# ML estimates for known or invented materials (not simulated directly)

ML-r2SCAN+rVV10 run on osmium vanadium oxide OsV2O7 (space group No. 140) finished: estimated bandgap = 0.00 eV